Calculated results with some random noise added

Compound  Case  Functional  Remark  Result
4H-carborundum  Si-site Mg next to Si-site vanadium  approximate HSE06  -  binding energy (positive if they attract) (Mg_Si(0) + vanadium_Si(+1) → Mg_Si–vanadium_Si(+1)) 0.91 eV
baddeleyite-type HfO2  S substituting for O paired with W in place of one Hf atom  approximate HSE06  S_O–W_Hf(+6) may not be converged; the host may rearrange around S_O–W_Hf(+6); a level of S_O–W_Hf may be missing  reaction energy gain for S_O(+4) + W_Hf(+2) → S_O–W_Hf(+6) -1.29 eV